Machine-learning estimates, not calculations

We ran estimated HSE06 on an extra, interstitial F atom paired with interstitial N in monoclinic HfO2 (remark: shallow levels aren't counted) and found that its ε(-2/-4) above the valence band maximum is 3.9 eV. When the C-on-O substitution and F occupying one O site on neighbouring sites in theta-Al2O3 is calculated with surrogate HSE06 (remark: shallow levels aren't counted), the (+4/+3) level measured from the valence band maximum is 1.12 eV. We ran surrogate HSE06 on La on the Zr sublattice as a nearest neighbour of As occupying one O site in monoclinic ZrO2 (P21/c) (remark: shallow levels aren't counted) and found that its ε(+6/+4) referenced to the valence band edge is 1.01 eV. When the nearest-neighbour configuration of substitutional B on the C site and S on the Si sublattice in 4H-SiC (P63mc) is calculated with ML-HSE06 (remark: shallow levels aren't counted), the thermodynamic charge transition level (+1/0) from the valence band is 2.57 eV. When the Au_Si-Sn_Si complex in silicon is calculated with ML-HSE06 (remark: shallow levels aren't counted), the 0/-1 charge-state transition energy above the VBM is 0.67 eV.